Estimates, from a fitted model

# ML-estimated formation enthalpy [eV/atom]; ML-estimated thermal conductivity [W/(m K)]; ML-estimated modulus of compression [gigapascals]; ML-estimated modulus of elasticity [GPa]
Mg4Si2P2Se11 = -0.8 1.7 35.5 48.5
Ca(AlH4)2 = -0.22 5.0 30.3 54
La2Ge2S7 (P41) = -1.4 1.0 46.7 57
SbN3 = 0.72 5.7 26.7 46.9
Pr4Hf3O12 = -3.9 2.5 165 219
HfI2 (I4/mmm) = -0.9 2.6 27.4 42.3
CsAuBr4 = -0.9 0.39 10.7 12.3
Cu2.9Ni0.1NO0.396 (Pm-3m) = 0.09 3.5 115 76
Mn2FeAs = -0.23 4.9 101 128
Li7Eu2SeIN4 = -1.0 3.5 54 85
Zn3Ba2O6 = -2.2 2.3 98 108
Ni3N2 = 0.03 29 202 210
NaEuF4 = -3.8 3.4 66 79
Mo3O = -0.54 15 273 249
Cd0.09Mg0.91O (Fm-3m) = -2.9 9 155 262
YGe3 = -0.53 20 78 110
Cu3O = -0.35 2.6 110 95
Sc3GaMo3O15 = -2.7 2.6 112 107
In0.9Bi0.1 = -0.06 22 40.1 22.0
Fe2S3O19.75H14.725Na0.775 = -1.3 2.2 33.9 47.1
MoEr2O5 (C2/m) = -3.3 3.6 166 198
Sm20Os11 = -0.22 6.2 71 68
ErSCl (Pnma) = -2.5 2.8 34.3 48.7
YbAl4 = -0.29 28 71 92
Tl3CuS2 = -0.34 0.55 25.7 27.7
GdEr2O2F5 = -4.2 2.3 118 151
SbI5 (P63/mmc) = -0.17 0.50 8.9 13.1
HoSCl = -2.5 2.4 36.9 52
ZnH2 = 0.04 5.0 23.2 39.4
NaCuS2 = -0.66 1.6 34.7 40.5
Rh3Se4 = -0.44 2.3 104 117
Tb2Se4O11 = -1.9 1.6 41.3 56